Machine-learning estimates for real and hypothetical materials (not calculations)

Calculations on Fr3Rb4Cr3Fe4Br23 in C2 with ML-r2SCAN+U+rVV10 yield a shear modulus of 9.3 GPa.

With ML-r2SCAN+rVV10 with HSE06 band edges, we obtain for the Sc_Zn defect in monoclinic ZnMgSe2 in Cm, No. 8 (defect formation energy minimized over growth conditions) (remark: further charges may be stable) a formation energy with Fermi level in mid gap of 0.56 eV.

Calculations on rhombohedral MoLuHfSc2N3 in R3m, No. 160 with ML-DFT-r2SCAN yield a shear modulus of 117 GPa.

Calculations on tetragonal InLa2Sb4 in P-4m2, No. 115 with ML-r2SCAN+rVV10 yield a predicted band gap of 0.00 eV.

Calculations on the RhPb–Ge(110) interface with ML-r2SCAN with HSE06 band edges (remark: this method failed a lab check) yield an electron barrier of 0.64 eV.

With ML-DFT-HSE06, we obtain for amorphous Si0.95Sc0.05O1.72N0.17 (remark: a learned potential made the glass) a predicted gap with tail states of 5.10 eV.

With ML-DFT-HSE06, we obtain for MoFeIn in Cmcm a predicted band gap of 0.00 eV.

Calculations on the Zn_Pb defect in monoclinic Zn2PbO4 in P21/c, No. 14 with ML-DFT-HSE06 (remark: further charges may be stable) yield a transition level above valence band (+1/0) of 0.52 eV.

With ML-DFT-HSE06, we obtain for the W_Nb defect in monoclinic NbInSr2O6 in P21/c, No. 14 (remark: further charges may be stable) a transition level above valence band (+1/0) of 4.03 eV.

Calculations on Na5La3Y2As5F5 in P4/nmm with ML-DFT-r2SCAN yield a hole mass of 0.41 m_e.

With ML-DFT-r2SCAN, we obtain for Mg6Sn2Ge in Immm a mean electron effective mass of 0.28 electron masses.

With ML-DFT-r2SCAN, we obtain for rhombohedral RbSbP2O8 in R-3, No. 148 (remark: without LO-TO splitting) a highest zone-center phonon frequency of 1229 cm⁻¹.

With ML-DFT-r2SCAN, we obtain for tetragonal Ni2Sr3H9 in I4/mmm, No. 139 a plasma frequency of 3.47 eV.

Calculations on orthorhombic BSeI in Pca21, No. 29 with ML-r2SCAN+rVV10 yield a shear modulus of 19.5 GPa.

With ML-r2SCAN with hybrid band edges, we obtain for a BaTiO3/single-layer MoSe2 gate stack (remark: a learned potential made the glass; this method failed a lab check) an electron barrier of 2.95 eV.

Calculations on tetragonal ZnPt6Pd in P4/mmm, No. 123 with ML-DFT-r2SCAN yield a bulk modulus of 246 GPa.